These calculated values have been blurred a little, so none is exact

approximate HSE06 predicts that the nearest-neighbour configuration of P occupying one Ge site and O at an interstitial site in germanium has a binding energy, neutral complex from neutral partners of 0.45 eV.
approximate HSE06 gives the C_Si-S_O pair in α-quartz SiO2 (remark: C_Si–S_O can rearrange into a lower defect; the host may rearrange around C_Si–S_O(+2)) a reaction energy gain for C_Si(+1) + S_O(+1) → C_Si–S_O(+2) of 1.48 eV.